Surrogate-model predictions

CaTiO3(010) covered by Ti9Se2(010) was studied in estimated r2SCAN+rVV10 (remark: this method failed a lab check: work of separation), where its work of separation equals 2 J/m².
LaZn5(11-21) covered by Nb3B4(001) was studied in estimated r2SCAN+rVV10, where its work of separation equals 3.2 J/m².
Within estimated r2SCAN+rVV10, MoP2(010) covered by hexagonal YSi2(11-20) is found to have a work of separation of 1.1 J/m².
Within estimated r2SCAN+rVV10, Pbcn V2C(010) on I4/mcm W5Si3(110) is found to have a work of separation of 5.2 J/m².
YAg(100) covered by Co2Si(100) was studied in estimated r2SCAN+rVV10, where its work of separation equals 4.4 J/m².
Within estimated r2SCAN+rVV10, Ni2Ge(001) covered by ZrPtGe(001) is found to have a work of separation of 3.6 J/m².
Within estimated r2SCAN+rVV10, MgSiAs2(110) covered by CuTe(001) (remark: this method failed a lab check: work of separation) is found to have a work of separation of 0.2 J/m².
YB4(001) covered by TaAs2(20-1) was studied in estimated r2SCAN+rVV10, where its work of separation equals 2.4 J/m².
Sr3Ti2O7(001) covered by Cu2CdSnTe4(001) was studied in estimated r2SCAN+rVV10, where its work of separation equals 0.5 J/m².
TiGa3(112) covered by Bi4Se3(0001) was studied in estimated r2SCAN+rVV10, where its work of separation equals 0.8 J/m².
the Al(001)/Mo-ended Mo2B(001) interface was studied in estimated r2SCAN+rVV10 (remark: this method has passed no lab check, and failed one on pairs that react), where its work of separation equals 4.2 J/m².
Within estimated r2SCAN+rVV10, cubic ZrO2(111) covered by PbBr2(001) is found to have a work of separation of 0.4 J/m².
HoN(100) covered by Ta2Te3(20-1) was studied in estimated r2SCAN+rVV10 (remark: this method failed a lab check: work of separation), where its work of separation equals 0.5 J/m².
CaZrO3(010) covered by Pd3Sn(110) was studied in estimated r2SCAN+rVV10 (remark: this method failed a lab check: work of separation), where its work of separation equals 1.4 J/m².
Ir3Si(101) covered by Au(111) was studied in estimated r2SCAN+rVV10, where its work of separation equals 3 J/m².
Within estimated r2SCAN+rVV10, LiPd(10-10) covered by NbSb2(001) is found to have a work of separation of 2.7 J/m².
Zn(0001) on Na2O(110) (antifluorite structure) was studied in estimated r2SCAN+rVV10 (remark: this method failed a lab check: a work of adhesion's change between two substrates), where its work of separation equals 1.1 J/m².
Within estimated r2SCAN+rVV10, BeO(11-20) covered by B(10-11) is found to have a work of separation of 1.3 J/m².
Within estimated r2SCAN+rVV10, DyH2(111) covered by ScPd3(111) is found to have a work of separation of 2.4 J/m².
the Cu3Au(111)/C-ended WC(0001) interface was studied in estimated r2SCAN+rVV10 (remark: this method has passed no lab check, and failed one on pairs that react), where its work of separation equals 3.8 J/m².
Within estimated r2SCAN+rVV10, CaCl2(100) covered by Re(10-10) (remark: this method failed a lab check: work of separation) is found to have a work of separation of 0.7 J/m².
ScPt3(100) covered by Cr2AlC(0001) was studied in estimated r2SCAN+rVV10, where its work of separation equals 5.3 J/m².
La(001) on WC-ended W2C(110) (ζ-Fe2N structure) was studied in estimated r2SCAN+rVV10 (remark: this method has passed no lab check, and failed one on pairs that react), where its work of separation equals 3.3 J/m².
R-3m PdCoO2(0001) on Imm2 Cu2SnTe3(121) was studied in estimated r2SCAN+rVV10, where its work of separation equals 2.8 J/m².
CsHgF3(100) covered by NiSi2(111) was studied in estimated r2SCAN+rVV10 (remark: this method failed a lab check: work of separation), where its work of separation equals 2.4 J/m².
Within estimated r2SCAN+rVV10, MnTiO3(01-12) covered by NaMgF3(101) is found to have a work of separation of 1.7 J/m².
Within estimated r2SCAN+rVV10, RbLuS2(10-14) covered by CuGaTe2(110) is found to have a work of separation of 0.5 J/m².
NbRu(101) covered by Nb5B6(010) was studied in estimated r2SCAN+rVV10, where its work of separation equals 4.6 J/m².
Ni(110) covered by PtCoO2(01-12) was studied in estimated r2SCAN+rVV10, where its work of separation equals 2.8 J/m².
Within estimated r2SCAN+rVV10, NiGe(001) covered by Ir(111) is found to have a work of separation of 3.4 J/m².
Within estimated r2SCAN+rVV10, the Pt(001)/W2C(111) interface (remark: this method has passed no lab check, and failed one on pairs that react) is found to have a work of separation of 4.5 J/m².
Within estimated r2SCAN+rVV10, KDyS2(10-14) covered by SrNb4O6(001) (remark: this method failed a lab check: work of separation) is found to have a work of separation of 1.3 J/m².